{"compound": "Y8Si11", "space_group": "Imm2", "system": "(101) surface", "method": "ML-r²SCAN", "surface energy per unit area [J/m2]": 1.1}